Machine-learning estimates, not calculations

| crystal | functional | remark | result |
|---|---|---|---|
| orthorhombic Ni₃B(001) on an orthorhombic SrSn(010) substrate | estimated r2SCAN+rVV10 | - | interface separation energy 2.14 J m⁻² |
| monoclinic TaSe₃(102̄) on a β-W(110) substrate | estimated r2SCAN+rVV10 | - | interface separation energy 2.39 J m⁻² |
| cubic YMg(110) on an orthorhombic Bi₂GeO₅(100) substrate | estimated r2SCAN+rVV10 | this method failed a lab check: work of separation | interface separation energy 3.88 J m⁻² |
| bcc Nb(100) on a fcc Pt(111) substrate | estimated r2SCAN+rVV10 | - | interface separation energy 5.31 J m⁻² |
| AlB2-type ThNi₂(101̄0) on a cubic TmAu(110) substrate | estimated r2SCAN+rVV10 | - | interface separation energy 3.25 J m⁻² |
| monoclinic Zn₂V₂O₇(110) on an orthorhombic Rh₂O₃(001) substrate | estimated r2SCAN+rVV10 | - | interface separation energy 1.32 J m⁻² |
| cubic Ir(100) on a tetragonal Ta₂B(101) substrate | estimated r2SCAN+rVV10 | - | interface separation energy 6.26 J m⁻² |
| hexagonal GaN(101̄0) on a tetragonal BaO₂(001) substrate | estimated r2SCAN+rVV10 | - | interface separation energy 0.76 J m⁻² |
| V(110) on MoN(0001) (δ-MoN structure) | estimated r2SCAN+rVV10 | this method has passed no lab check, and failed one on pairs that react | work of interfacial separation per unit area 6.24 J m⁻² |
| B2 TbMg(100) on a tetragonal ZnCN₂(110) substrate | estimated r2SCAN+rVV10 | this method failed a lab check: work of separation | interface separation energy 2.07 J m⁻² |
| tetragonal MoO₂(001) on a rock-salt NdN(100) substrate | estimated r2SCAN+rVV10 | this method failed a lab check: work of separation | interface separation energy 2.55 J m⁻² |
| fluorite-type CdF₂(111) covered by Ce(111) | estimated r2SCAN+rVV10 | this method failed a lab check: a work of adhesion's change between two substrates | work of interfacial separation per unit area 2.83 J m⁻² |
| orthorhombic RuGa₂(001) on a rhombohedral CaGa₂As₂(101̄4) substrate | estimated r2SCAN+rVV10 | - | interface separation energy 1.46 J m⁻² |
| tetragonal Ta₂Ni(211) on a zircon-type ZrSiO₄(110) substrate | estimated r2SCAN+rVV10 | this method failed a lab check: work of separation | interface separation energy 1.71 J m⁻² |
| hexagonal Be(0001) on an orthorhombic SrZrO₃(010) substrate | estimated r2SCAN+rVV10 | this method failed a lab check: work of separation | interface separation energy 1.26 J m⁻² |
| P42/n Hf3Ge(100) on Fm-3m Co(100) | estimated r2SCAN+rVV10 | - | interface separation energy 4.06 J m⁻² |